Estimates, from a fitted model

Columns: ML-estimated formation enthalpy [eV atom⁻¹]; ML-estimated Debye temperature [K]; ML-estimated maximum zone-centre phonon frequency [cm^-1]; ML-estimated volume per atom [Å³]; ML-estimated elastic modulus [GPa]
FeBrO = -1.25 234 611 18.4 47.4
GdKRb2Br6 = -2.11 136 188 38 18.0
Tc4ZnAl2O18 = -1.83 362 1015 14.5 68
ReNaS4 = -0.59 188 486 23 26.7
K11O3 = -0.75 145 253 48 6.9
TlSr2BF8 = -3.50 260 808 15.0 49.9
CeAgCs2Cl6 = -2.21 163 255 32 26.0
HfCu3 = -0.17 287 213 14.1 131
CsFeHF4 = -2.50 258 1293 15.3 37.7
Cmcm ErIn2Ni = -0.52 258 216 20 114
Au2Ni2VSc4 = -0.55 278 300 17.5 124
Cd3.97Ni0.03O0.8 = -0.31 166 285 19.7 50
BaF6Hf = -4.14 269 577 14.6 64
Au3Ti = -0.33 218 204 16.5 139
CuCo2Ga = -0.15 381 263 11.9 170
As4O7 = -1.37 255 906 15.2 35.9
Gd4Hf3O12 = -3.87 437 755 13.4 221
Al6O = -0.58 516 514 17.4 118
CeGd4 = -0.08 160 126 33 49.5
SiO0.8S1.2 = -1.74 359 979 20 46.9
Rb2SeO3 = -1.66 202 794 21 28.4
VMn2GdO6 = -2.69 400 810 12.4 116
FeNO4 = -0.79 366 1459 12.2 58
SiGeRuC = -0.12 431 719 13.1 228